Estimates, from a fitted model

For each compound: ML-estimated bandgap [electron volts]; ML-estimated atomic volume Ω [Å³]; ML-estimated formation enthalpy [eV/atom]; ML-estimated bulk modulus [GPa]
SrO0.6Te0.4 is 3.33 24.7 -2.63 57
In3K3Ge7Se20 is 2.20 28.0 -0.62 22
Se0.98Sn0.02O2 is 3.96 14.82 -0.80 28
SrRbPS4 (Pnma, No. 62) is 3.87 26.8 -1.38 23
Zn0.95Ba0.05O is 3.17 12.44 -1.85 130
DyCd3As3 is 0.53 24.5 -0.57 58
NiP2S4 is 1.50 19.62 -0.35 27
K2Ga2.55In0.45CuSe6 is 1.80 26.7 -0.94 31